Estimates, from a fitted model

For each compound: ML-estimated room-temperature resistivity [μΩ cm]; ML-estimated Debye θ [kelvins]; ML-estimated bulk modulus [GPa]; ML-estimated melting point [K]
NiSi₇: 46, 537, 110, 1060
EuAlRh [#62]: 68, 230, 78, 1391
TaCoP2: 80, 451, 200, 1744
Pd₀.₀₁₀₈Rh₁.₀₆₉₂Ge: 130, 331, 160, 1523
YbCo2Pb: 57, 210, 100, 1345
SrCo₂As₁.₆P₀.₄: 64, 281, 71, 1442
TaAl: 43, 365, 180, 2226
Ta₇Cu₃Pd₈: 31, 313, 200, 1724